Predictions of a model fitted to DFT

At the ML-r2SCAN+rVV10 level, As-Zr-Sb glass (33 at.% Zr and 24 at.% Sb, balance As) (remark: a learned potential made the glass) shows a formation energy of -0.5 eV/atom. At the ML-r2SCAN meta-GGA level, In and La on each other's sites in La6Mg5In [Cmmm] (charge: 0) shows a formation energy of a close antisite pair of 0.9 eV.